Provenance: each value below was estimated by a machine-learned model emulating the named method, and none was calculated or measured. Some random noise has been added.

The association energy (energy released on pairing, with all species neutral) obtained with ML-HSE06 for the nearest-neighbour configuration of the Nb-on-Si substitution and a vacancy left by a missing Si atom in β-Si3N4 is 4.66 eV.
Density functional theory with ML-r2SCAN+rVV10 puts the relaxed work of separation (cost per unit area of detaching the film, with the impurity on the more favourable face) for the Tl(0001)/TaN-ended ε-TaN-type TaN(11-21) stack with S at 1/3 monolayer coverage between the layers (remark: this method has passed no lab check, and failed one on pairs that react) at 1.01 J/m².
The ML-r2SCAN prediction for the bulk-to-interface transfer energy (dopant energy at the best interface site minus that in the semiconductor) of Zn on a host lattice site at the interface between La and Si(001) (remark: an idealized interface) is -2.7 eV.
The value we adopt for the ML-HSE06 defect-defect binding energy of an extra Au atom between lattice sites and Sb on the Ga sublattice in adjacent positions in the GaAs (F-43m) lattice (remark: all defects neutral) is 0.7 eV.
